ZnSe0.5Te0.5/Al0.4375Ga0.5625As0.8125P0.1875 on GaAs(001)
functional: ML-HSE06+SOC
remark: this method failed a lab check
conduction band lineup (Al0.4375Ga0.5625As0.8125P0.1875 measured from ZnSe0.5Te0.5): -0.06 eV

BiOI monolayer supported on Sn(100)
functional: ML-r2SCAN+rVV10
unrelaxed work of separation W_sep: 0.30 J m-2